The numbers that follow are not calculations or measurements: all are machine-learned estimates of what the specified method would give. Some random noise has been added.

Estimated HSE06 predicts the overall binding energy for a vacancy whose nearest neighbours include one N and two Ga in diamond-cubic Ge (remark: all defects neutral) to be 2.9 eV.
The value we adopt for the estimated HSE06 pair binding energy (neutral pair from neutral constituents, energy cost of separating the pair) of a pair made of a Ti interstitial defect and Y on a lattice site in diamond-cubic germanium (Fd3̄m) is about 1.8 eV.
If you need the binding energy (positive if they attract) (between neutral defects) for the complex formed by substitutional copper and vanadium in an interstitial position in diamond-cubic Ge, estimated HSE06 gives 2.41 eV.
Estimated HSE06 | the complex formed when an interstitial ruthenium atom joins a cluster of three C substituted next to a vacancy in diamond cubic Si (Fd-3m) (remark: all defects neutral) | binding energy of the added interstitial | 2.6 eV
Next is the As3V cluster in elemental silicon (Si) after capturing an extra scandium atom between lattice sites (remark: all defects neutral), where estimated HSE06 puts the incremental interstitial binding energy at 2.9 eV.
Estimated binding energy (positive if they attract) (between neutral defects) for a Ti_{Ge}-Cu_{i} pair in diamond-cubic Ge (estimated HSE06): about 0.9 eV.
With exchange and correlation described by estimated HSE06, the E_bind (neutral pair from neutral constituents, positive means attraction) for a Bi–N defect pair (Bi(Ge)–N(Si)) in zincblende GeSi (modeled as an ordered alloy) is about 1.4 eV.
Within estimated HSE06, the E_bind for neutral defects (energy released on pairing) for the (Au_i + Pd_i) complex in diamond-cubic germanium (Fd-3m) comes to about 1.1 eV.
Estimated HSE06 puts the attachment energy (one extra neutral interstitial joining a neutral cluster, positive if bound) for the defect in diamond-cubic Ge (Fd-3m) made by adding an extra oxygen atom between lattice sites to a single Bi2V defect at 1.6 eV.
[estimated HSE06] The binding energy of the complex (energy released on pairing) for neutral defects for the Nb-Cr pair (Nb_{Ge}–Cr_{i}) in zinc-blende SiGe (an ordered alloy) is about 2.2 eV.
Result for a vacant site bordered by three B and one Al in substitutional positions in diamond-cubic Ge (Fd-3m), estimated HSE06 level, overall cluster binding energy (all species neutral, positive when more stable than the fully separated parts): 0.2 eV.
